Neural-network predictions:

Calculations on Li1 Ru1 Sn4 [P63/mmc, hexagonal] with ML-r²SCAN yield an electronic density of states at the Fermi level N(EF) of 0.280 per eV per atom.

Calculations on Ca3 P2 Zn4 [P-62m, hexagonal] with ML-r²SCAN yield an electronic density of states at the Fermi level N(EF) of 0.173 per eV per atom.

With ML-r²SCAN, we obtain for As3 Ca2 Rh4 Ti1 [P-4m2, tetragonal] an electronic density of states at the Fermi level N(EF) of 0.475 per eV per atom.

With ML-r²SCAN, we obtain for Ni2 V1 [I4/mmm, tetragonal] an electronic density of states at the Fermi level N(EF) of 0.674 per eV per atom.